ML-hybrid DFT (HSE06) gives GeSeS (C2/m) a high-frequency polarizability α∞ of 11.1 Å³ per formula unit.

ML-r²SCAN+U and HSE06 gives Ga2NbPO6 (#2) a n_max − n_min of 0.233.

ML-r²SCAN+rVV10 predicts that CdCaS2 (#129) (T = 300 K) has a heat capacity at constant volume (Cv) of 1.77 MJ/(m³ K).

ML-r²SCAN+rVV10 gives Hg3YS4 (Cmmm) a cohesive energy (E_coh) of 3.13 eV/atom.